Surrogate-model predictions

With ML-estimated r²SCAN+rVV10, we obtain for Ti(101̄0)/ZrC(100) a work of separation of 3.2 J/m².

Calculations on PtCoO₂(011̄2)/ZnSnAs₂(110) with ML-estimated r²SCAN+rVV10 (remark: this method failed a lab check: work of separation) yield a work of separation of 1.5 J/m².